Estimated by a model fitted to DFT

ZB GaAs, F on the As site paired with Se replacing an As atom by ML-predicted HSE06 => binding energy (positive if they attract) (F_As(+2) + Se_As(+1) → F_As–Se_As(+3)) -0.37 eV
α-Al2O3, As on the Al sublattice and the Zr-on-Al substitution on neighbouring sites by ML-estimated HSE06 (remark: shallow levels aren't counted) => transition level for -1/-2 relative to the VBM 6.86 eV
bulk 2H-MoS2, Re atom occupying a Mo site beside substitutional B on the Mo sublattice by ML-HSE06 => binding energy for E_F pinned at the conduction band's bottom 0.63 eV
wurtzite GaN, first-neighbour pair formed by interstitial Cl and interstitial F by ML-HSE06 => binding energy for all-neutral constituents 3.02 eV
Sc2O3 (space group Ia-3), Te migration by the interstitial mechanism, bixbyite, charge +2 by estimated r2SCAN => rate-limiting migration barrier 1.51 eV
monoclinic ZrO2, single Be atom replacing Zr in the first coordination shell of substitutional Ga on the O site by ML-predicted HSE06 (remark: shallow levels aren't counted) => transition level above valence band (+1/-1) 3.4 eV
low quartz (SiO2), Zr on the Si sublattice with one Ag atom in place of a host Si atom as its nearest neighbour by surrogate HSE06 (remark: shallow levels aren't counted) => -1/-2 charge-state transition energy above the VBM 3.66 eV
alpha-SnO, As replacing an O atom paired with In at a Sn site by surrogate HSE06 => energy lowering upon pairing, As_O(-1) + In_Sn(-1) → As_O–In_Sn(-2) -0.29 eV
cubic GaSb, Li on Ga's site next to interstitial O by ML-estimated HSE06 (remark: shallow levels aren't counted) => 0/-2 ionization level above the VBM 0.03 eV
β-Ga2O3 (space group C2/m), complex of Cl on the O sublattice and Cd on the Ga sublattice at nearest-neighbour separation by estimated HSE06 => pair binding energy (Cd_Ga(-1) + Cl_O(+1) → Cd_Ga–Cl_O(0)) 0.7 eV
Si2N2O (space group Cmc21), interstitial Be next to interstitial vanadium (V, which isn't a vacancy) by ML-estimated HSE (remark: shallow levels aren't counted) => transition level above valence band (0/-1) 5.32 eV
baddeleyite-type HfO2, P occupying one Hf site as a nearest neighbour of the Be-on-Hf substitution by surrogate HSE06 (remark: shallow levels aren't counted) => +3/+2 ionization level above the VBM 0.13 eV